Ca3Ti2HgO8 (P4322)
functional: ML-r2SCAN+U
ω_LO,max at Γ: 752 cm⁻¹

Ni2ZnGe2 (Pmmn)
functional: ML-r²SCAN
quasi-static Q_LSPR (−ε_1/ε_2) at 633 nm: 0.20

orthorhombic TiGe2(010)/rhombohedral CdCl2(0001) interface
functional: ML-r2SCAN+rVV10
minimum atom–atom distance between film and substrate: 3.22 angstrom

a-Ta0.68Ti0.32O2.34
functional: ML-r2SCAN+rVV10
remark: a learned potential made the glass
average coordination number of the cations: 5.60